A fitted model's guesses for possibly hypothetical materials

LiNi4Ge2 (P42/mnm) by ML-r²SCAN -> shear modulus μ 51 GPa
Bi0.5La0.5ScO3/KSb0.75Ta0.25O3 heterojunction on SrTiO3(001) by an ML model of a dielectric-dependent hybrid with spin–orbit coupling (remark: this method failed a lab check) -> valence band offset ΔEv (positive if lower in KTa0.25Sb0.75O3) 1.7 eV
amorphous Ta60Mo36P4 oxide by ML-r²SCAN+rVV10 (remark: a learned potential made the glass) -> Young's modulus E 67 GPa
tantalum(110) in contact with tungsten dioxide (100) (tugarinovite type) by ML-r²SCAN+rVV10 (remark: this method failed a lab check) -> work of separation W_sep 3.1 J/m^2
lanthanum vanadite (Pm-3m, cubic), (221) face by ML-r²SCAN+rVV10 -> surface energy 1.7 J/m^2
LiScNiGe (F-43m, cubic) by ML-r²SCAN -> heat of formation -0.6 eV per atom
glassy Si0.65Ta0.24Al0.11O1.142N0.615 by ML-r²SCAN (remark: a learned potential made the glass) -> energy of formation -2.2 eV per atom
W (P6/mmm), dilute Se solute by ML-r²SCAN -> dissolution energy from the elemental solute 3.0 eV
YCuNiS4 (P-6m2, hexagonal) by ML-r²SCAN -> predicted bandgap energy 0.0 eV
LaPd2Ge2 (I4/mmm, tetragonal), paired Ge-on-Pd and Pd-on-Ge antisites, charge: 0 by ML-r²SCAN -> formation energy of a pair of neighbouring anti-site defects 1.2 eV
Cd0.5Zn0.5Se/Mg0.3125Cd0.6875S heterojunction on InP(001) by ML-HSE06 with spin–orbit coupling (remark: this method failed a lab check) -> conduction band offset ΔEc (positive if lower in Zn0.5Cd0.5Se) 0.2 eV
GaSb0.25As0.75/Ga0.6875Al0.3125As heterojunction on In0.25Ga0.75As(110) by ML-HSE06 with spin–orbit coupling (remark: this method failed a lab check) -> valence band offset ΔEv (positive if lower in Al0.3125Ga0.6875As) 0.4 eV